A fitted model's guesses for possibly hypothetical materials (not first-principles results)

We ran ML-HSE06 + SOC on a Zn0.8125Cd0.1875S0.1875Se0.8125/HgZnS (Hg fraction 0.625) heterostructure on ZnS0.5Se0.5(110) (remark: this method failed a lab check) and found that its valence band offset E_v(first layer) − E_v(second layer) is 0.07 eV.

We ran ML-r2SCAN with hybrid band edges on a-Sr0.8Ga0.2O1.1 on top of ML MoS2 (remark: a learned potential made the glass; this method failed a lab check) and found that its conduction band offset E_c(insulator) − E_c(semiconductor) is 3.02 eV.